amorphous SiO2/HfO2 with an oxide layer of 50% Ba and 50% Na | ML-DFT (r2SCAN) (remark: a learned potential made the glass; this method failed a lab check; the HfO2 is largely crystalline) | ΔVth: -1.50 V
a-Ta0.59Ti0.41O2.295 | ML-DFT (r2SCAN) (remark: a learned potential made the glass) | predicted band gap (tail states included): 3.1 eV
Rb2CaRu2Cl2F12 (R-3m) | ML-r2SCAN+rVV10 | predicted bandgap: 1.8 eV
FrBi2F7 (Cmmm) | ML-hybrid DFT (HSE06) | ε_inf: 2.8